compound  space group  theory  wavenumber of the highest-lying longitudinal polar phonon [1/cm]
LuNbSiPb15O20  P-1  ML-r²SCAN and r²SCAN+rVV10  873
Cs3RbPd6S8  Fmmm  ML-r²SCAN and r²SCAN+rVV10  349
CaYAgSe3  C2/m  ML-DFT (r2SCAN)  244
VSbO5  C2/c  ML-r²SCAN+U and HSE06  1030